# Surrogate-model predictions for possibly hypothetical materials (not first-principles results)

ML-DFT-r2SCAN run on Rb4PbO3 (P2_1, monoclinic) finished: band gap Eg neglecting spin-orbit coupling (r2SCAN) = 2.52 eV